Estimates, from a fitted model

For each compound: ML-estimated thermal conductivity κ [W/mK]; ML-estimated characteristic Debye temperature [kelvins]; ML-estimated modulus of rigidity [gigapascals]
cobalt copper scandium oxide (CoCu₂Sc₂O₆) (No. 14) | 3.83 460 57
C9Br4F7 | 1.54 170 4.6
gadolinium cobalt oxide (Gd₃Co₅O₁₂) | 5.7 490 90
Zn₂Te₀.₉₈Zr₀.₀₂Se | 5.4 250 25
europium aluminum telluride (EuAl₂Te₄) (No. 74) | 1.15 180 16
MnGeAs2 (I-42d) | 7.0 270 27
strontium selenide (SrSe₃) (No. 113) | 1.18 220 22
vanadium chromium selenide (V₄CrSe₈) | 1.94 280 38